Calculated results with some random noise added

According to approximate DFT-HSE06, Ti on Hf's site next to interstitial F in monoclinic HfO2 [P21/c] (remark: the host may rearrange around Ti_Hf–F_i(0); Ti_Hf–F_i can rearrange into a lower defect; the host may rearrange around F_i(0); F_i can rearrange into a lower defect) has a binding energy (positive if they attract) (between neutral defects) of 0.62 eV.